InGaAs (In content 12.5%)/In0.4375Ga0.5625As0.3125P0.6875 interface, coherently strained to (001)-oriented GaAs / ML-HSE06+SOC (remark: this method failed a lab check) / conduction band offset (In0.4375Ga0.5625As0.3125P0.6875 relative to In0.125Ga0.875As): 0.18 eV
Li4Cd3Ga (space group P-4m2), Ga_Li–Li_Ga double antisite, charge: 0 / ML-r²SCAN / swap energy ΔE_swap for two nearby atoms: 0.51 eV
Y2Fe2Au2C (space group C2/m) / ML-r²SCAN / shear modulus: 40.7 GPa
Ba2NiCu3Ge4 (space group P-4m2) / ML-r²SCAN / plasma frequency ω_p: 4.54 eV